Machine-learning estimates, not calculations

At the surrogate r2SCAN+rVV10 level, orthorhombic Cr3C2(001) on monoclinic Ta2O5(110) (remark: this method failed a lab check: work of separation) shows a work of separation per unit area of 2.27 J m-2. At the surrogate r2SCAN+rVV10 level, hexagonal ThNi2(10-10) on cubic BaMoO3(110) shows a work of separation per unit area of 2.32 J m-2. At the surrogate r2SCAN+rVV10 level, tetragonal MnPt(110) on tetragonal AlGaAs2(100) [zincblende (110)] (remark: this method failed a lab check: work of separation) shows a work of separation per unit area of 2.21 J m-2. According to surrogate r2SCAN+rVV10, cubic PdGa(110) on cubic ScPd3(110) has a work of separation per unit area of 3.77 J m-2. At the surrogate r2SCAN+rVV10 level, cubic MgS(100) on monoclinic V2Se9(110) shows a work of separation per unit area of 0.23 J m-2. At the surrogate r2SCAN+rVV10 level, cubic MgS(100) on cubic C(110) shows a work of separation per unit area of 0.69 J m-2. According to surrogate r2SCAN+rVV10, RhSi(110) (FeSi structure) with a Bi(0001) overlayer (remark: this method has passed no lab check, and failed one on pairs that react) has an interface separation energy of 0.91 J m-2. According to surrogate r2SCAN+rVV10, Fm-3m ThN(111) on R-3m AgInO2(01-12) (remark: this method failed a lab check: work of separation) has a work of separation per unit area of 4.55 J m-2.